However they are worded, all statements below give machine-learned estimates of the named method's results, not calculations or measurements. Some random noise has been added.

[ML-r²SCAN+rVV10] The relaxed separation energy per unit area for Sr-ended SrHfO$_{3}$(010) (orthorhombic perovskite structure) coated with Mo(110), with 1.5 atoms of F per square nanometre at the boundary (remark: this method failed a lab check: a work of adhesion's change between two substrates) is about 1.2 J m-2.
For the La(111)/TiN(001) (rock salt structure) stack with 4.5 atoms/nm² of P between the layers (remark: not checked against measurements), the relaxed separation energy per unit area expected from ML-r2SCAN meta-GGA is 0.9 J m-2.
In the case of Sn(100) on MoO$_{2}$(-101) (tugarinovite structure) with 10.2 atoms/nm² of Mn trapped beneath the film (remark: not checked against measurements), the work of separation (relaxed separated slabs minus the joined interface, per unit area, with the impurity on its preferred side) from ML-r2SCAN meta-GGA is 1.03 J m-2.
We consider the Au(001)/CoSi(110) (FeSi structure) stack with an amount of Cr equivalent to 0.40 ML between the layers (remark: not checked against measurements), for which the ML-r2SCAN meta-GGA interfacial work of separation (both surfaces relaxed, impurity retained by the one that binds it more strongly) is about 2.4 J m-2.
